- Ca$_{2}$FeO$_{6}$Os in Pca2$_{1}$: ML-r2SCAN+U and HSE06 high-frequency dielectric constant ε$_{∞}$ 5.59